Approximate values from a learned model for real and hypothetical materials

When the Au(100)/single-layer MoSSe (S side down) junction is calculated with ML-r2SCAN+rVV10 with HSE06 band edges (remark: this method failed a lab check), the Schottky barrier height for electrons is 0.5 eV.

When RaGd2F8 [C2/m] is calculated with ML-r²SCAN, the hole effective mass m_h* is 9 m_e.

We ran ML-r²SCAN on La3InO6 [R-3] and found that its static dielectric constant ε_0 is 15.

When the Cd0.5Zn0.5Se/Ga0.125Al0.875Sb heterojunction, (001) orientation, at the in-plane lattice constant of Al0.375Ga0.625P is calculated with ML-HSE06 + spin-orbit coupling (remark: this method failed a lab check), the VBO (first layer − the second layer) is -1.6 eV.

When Au2GaN [P63/mmc] is calculated with ML-r2SCAN, quasi-harmonic to first order, the average linear CTE at room temperature (r2SCAN) is 13 ppm/K.

We ran ML-r2SCAN+rVV10 on a-(ZnO)0.719(B2O3)0.124(HfO2)0.09(GeO2)0.067 (remark: a learned potential made the glass) and found that its mass density ρ_m is 5.3 g cm⁻³.

We ran ML-r2SCAN+rVV10 on the (112) surface of BaTiIn3 [I4mm] and found that its surface energy per unit area is 0.9 J m⁻².

We ran ML-r2SCAN+rVV10 on a Sc2Al3Sb11O26(011) slab [P21] and found that its surface energy per unit area is 0.8 J m⁻².

We ran ML-HSE06 on the (10-11) surface of RbP3O8 [P-3] (from the bulk band edges) and found that its VBM depth below vacuum is 9.0 eV.

When NdPO4 [P6222] is calculated with ML-r²SCAN, the ε_inf is 2.8.

We ran ML-HSE06 + spin-orbit coupling on the Al0.25In0.75P/CdS0.6875Se0.125Te0.1875 heterojunction, (001) orientation, at the in-plane lattice constant of AlAs0.55Sb0.45 (remark: this method failed a lab check) and found that its VBO (first layer − the second layer) is 0.2 eV.

When an Ag monovacancy in Ag2BeSnS4 [I-4] is calculated with ML-HSE06 (remark: further charges may be stable), the ε(0/−) − E_v is 0.1 eV.